Rough figures, taken from calculations and perturbed at random.

The approximate r2SCAN meta-GGA migration energy (E$_m$) for three-dimensional transport for As interstitial migration in tetragonal SrTiO$_3$ (#140, charge state +5) is about 1.51 eV.
We consider Cu interstitial migration in wurtzite BeO (#186, charge state +1), for which the approximate HSE06 hybrid DFT migration energy in the (0 0 1) plane is 0.31 eV.
Our approximate HSE06 hybrid DFT estimate of the migration barrier along [0 0 1] for N migration by the vacancy mechanism in HfO2 (Pca21, polar orthorhombic, on O's site, paired with a vacancy of O, charge -1) (remark: The program warned of excitonic_instability at the lowest form or on the highest hop, so an electronic state may not be the lowest; At the highest saddle the closed shell isn't the lowest electronic state; If the spin changes on the way, to 2 unpaired electrons, the barrier in HSE06 could be as low as 3.03 eV) is 3.1 eV.
[approximate r2SCAN meta-GGA] The migration energy (E$_m$) for three-dimensional transport for Vac$_{Zn}$-mediated Be$_{Zn}$ diffusion in ZnTe (charge state -2) is about 1.5 eV.
Our approximate HSE06 hybrid DFT estimate of the migration energy (E$_m$) for three-dimensional transport for S interstitial migration in ZnSe (charge state 0) is 0.14 eV.
In approximate r2SCAN meta-GGA, the migration energy in the (1 0 0) plane associated with Cu interstitial migration in monoclinic HfO$_2$ (#14, charge state +1) is about 2.2 eV.
For the migration energy (E$_m$) for three-dimensional transport for Vac$_{Ti}$-mediated Nb$_{Ti}$ diffusion in C54 TiSi$_2$ (#70), the approximate r2SCAN meta-GGA value is about 4.71 eV.
System: Vac$_{C}$-mediated Ge$_{C}$ diffusion in diamond-cubic C (#227, charge state -2); functional: approximate HSE06 hybrid DFT; migration energy (E$_m$) for three-dimensional transport: about 8.45 eV.
